Compound & Space group & System & Method & Remark & Result \\
\hline
Ca3Mg6In10Cu5 & Amm2 & - & ML-r²SCAN & - & unscreened plasma frequency 4.1 eV \\
AlGaN2(000-1) with a nickel germanide overlayer & - & - & ML-r²SCAN & - & areal energy density of the interface 2.0 J m⁻² \\
(130) InTa2Te4 surface & Imm2 & - & ML-RPBE & - & RPBE-calculated oxygen adsorption energy ΔE_O* -0.6 eV \\
SrY4S6 & Cmcm & - & ML-r2SCAN+rVV10 & - & unscreened plasma frequency 2.7 eV \\
Fm-3m Mg2Ge(111) on Fm-3m CaF2(111) & - & - & ML-r2SCAN+rVV10 & this method failed a lab check & ideal work of separation (W_sep) 0.5 J m⁻² \\
Ba2CaO3 & P-3m1 & - & ML-r²SCAN & - & modulus of elasticity in shear 41 GPa \\
BaTiSi3O9(0001)/PrSF(001) & - & - & ML-r2SCAN+rVV10 & this method failed a lab check & ideal work of separation (W_sep) 1.1 J m⁻² \\
InAs1−xPx (x = 0.8125)/AlAs1−xSbx (x = 0.4375) interface grown on GaSb(001) & - & - & ML-HSE06+SOC & this method failed a lab check & conduction-band offset (second layer minus the first layer) 0.7 eV \\
NaLi2Sb & Fm-3m & - & ML-r²SCAN & - & r2SCAN-BTE orientationally averaged lattice thermal conductivity at 300 K in the isotopically pure limit 4 W/m·K \\
Cr6Se2S7 & Pca21 & - & ML-r2SCAN+rVV10 & - & hole effective mass 1.3 m_e \\
YB3O6 & Ibam & point defect V_{O} & ML-HSE & further charges may be stable & acceptor ionization energy (0/-1) 6.2 eV \\
(110) AgGaS2 surface & Pna21 & from the bulk band edges & ML-r²SCAN & - & IP 6.2 eV \\
gallium(010) on a SrO-terminated strontium titanate (001) substrate & - & - & ML-r2SCAN+rVV10 with HSE06 band edges & - & n-SBH 0.6 eV \\
C5H15B10IO2 & P-1 & oxygen vacancy diffusion, ion charge: -2, path: the easiest & ML-HSE06 on a learned potential's paths & - & migration energy 1.4 eV \\
InAlSnO5 & C2/m & - & ML-r²SCAN & - & high-frequency dielectric constant ε∞ (r2SCAN) 3.5 \\
AgZnNiF6 & C2/c & - & ML-HSE & - & estimated electronic band gap 2.1 eV \\